1. Cs₂MgGeS₄ [C2/c]: ML-r2SCAN lattice contribution to the thermal conductivity at 300 K (directional average, single isotope per element, r2SCAN + BTE) 0.49 W/(m·K)
2. RbGaSi3O8 [P-1], at 300 K: ML-r2SCAN monoisotopic lattice thermal conductivity 1.67 W/(m·K)
3. SrMn(PO₄)₂ [R3̄], temperature: 300 K: ML-r2SCAN+U monoisotopic lattice thermal conductivity 3.3 W/(m·K)
4. Zn₂Cd₆PoTe₇ [Pbcm], temperature: 300: ML-r2SCAN+rVV10 lattice contribution to the thermal conductivity at 300 K (directional average, single isotope per element, r2SCAN + BTE) 1.54 W/(m·K)
5. TaZn₆Sn₄BiO₁₈ [Pmma]: ML-r2SCAN lattice contribution to the thermal conductivity at 300 K (directional average, single isotope per element, r2SCAN + BTE) 4.3 W/(m·K)
6. Li₈NdHo₆ScTe₁₆ [R3̄m], temperature: 300 K: ML-r2SCAN+rVV10 monoisotopic lattice thermal conductivity 1.63 W/(m·K)
7. LaGa₃O₆ [Ia3̄]: ML-r2SCAN lattice contribution to the thermal conductivity at 300 K (directional average, single isotope per element, r2SCAN + BTE) 2.89 W/(m·K)
8. Lu₂GeS₅ [Imm2], temperature: 300: ML-r2SCAN lattice contribution to the thermal conductivity at 300 K (directional average, single isotope per element, r2SCAN + BTE) 4.6 W/(m·K)
9. LaFe₃IrAs₁₂ [R3̄], temperature: 300: ML-r2SCAN lattice contribution to the thermal conductivity at 300 K (directional average, single isotope per element, r2SCAN + BTE) 3.04 W/(m·K)
10. NaCuMnTe₂ [P1], temperature: 300 K: ML-r2SCAN+rVV10 monoisotopic lattice thermal conductivity 0.68 W/(m·K)
11. Ba₇Hf(AlO₃)₆ [R3̄], temperature: 300: ML-r2SCAN lattice contribution to the thermal conductivity at 300 K (directional average, single isotope per element, r2SCAN + BTE) 1.40 W/(m·K)
12. Mg₃Sn₆Se₂I₈ [C2/m]: ML-r2SCAN+rVV10 lattice contribution to the thermal conductivity at 300 K (directional average, single isotope per element, r2SCAN + BTE) 0.66 W/(m·K)
13. SrZn15S16 [Pm]: ML-r2SCAN+rVV10 lattice contribution to the thermal conductivity at 300 K (directional average, single isotope per element, r2SCAN + BTE) 6.9 W/(m·K)
14. BiSb₃O₆ [Pnma], temperature: 300 K: ML-r2SCAN monoisotopic lattice thermal conductivity 1.10 W/(m·K)
15. TlSbB₂O₆ [Cc]: ML-r2SCAN lattice contribution to the thermal conductivity at 300 K (directional average, single isotope per element, r2SCAN + BTE) 1.46 W/(m·K)
16. Ba₂Ho(BO₃)₂Cl [P2₁/m], temperature: 300 K: ML-r2SCAN monoisotopic lattice thermal conductivity 1.32 W/(m·K)
17. MgMn(CO₃)₂ [R3̄], temperature: 300 K: ML-r2SCAN+U monoisotopic lattice thermal conductivity 8.5 W/(m·K)
18. AgCd2AlTe4 [I-42m], at 300 K: ML-r2SCAN monoisotopic lattice thermal conductivity 2.22 W/(m·K)
19. Ag₂MgSnS₄ [P4̄2m], temperature: 300 K: ML-r2SCAN monoisotopic lattice thermal conductivity 1.06 W/(m·K)
20. NaLi2PaS4 [P2/m], at 300 K: ML-r2SCAN monoisotopic lattice thermal conductivity 1.99 W/(m·K)
21. Ti₃Si₆Os₅Ru₃ [Pbcn], temperature: 300: ML-r2SCAN lattice contribution to the thermal conductivity at 300 K (directional average, single isotope per element, r2SCAN + BTE) 5.0 W/(m·K)
22. CuAuO₂ [P2₁/c], temperature: 300 K: ML-r2SCAN+U monoisotopic lattice thermal conductivity 13.4 W/(m·K)
23. ZnBeSi₂N₄ [Pc], temperature: 300: ML-r2SCAN lattice contribution to the thermal conductivity at 300 K (directional average, single isotope per element, r2SCAN + BTE) 51 W/(m·K)
24. Ca₅GeP₂ [I4̄m2], temperature: 300 K: ML-r2SCAN monoisotopic lattice thermal conductivity 1.82 W/(m·K)